Formula	Method	Remark	Result
SrTiO3/Ba0.5Sr0.5Zr0.75Sn0.25O3 heterostructure, strained to BaTiO3 (001)	an ML model of a dielectric-dependent hybrid + spin-orbit coupling	this method failed a lab check	band offset CBM(Ba0.5Sr0.5Zr0.75Sn0.25O3) − CBM(SrTiO3) 1.90 eV
β-Al1.25In0.25Ga0.5O3/β-In0.5Al1.5O3 heterostructure, strained to β-Al0.25Ga1.75O3 (010)	an ML model of a dielectric-dependent hybrid + spin-orbit coupling	this method failed a lab check	band offset CBM(β-Al1.5In0.5O3) − CBM(β-Al1.25In0.25Ga0.5O3) 0.04 eV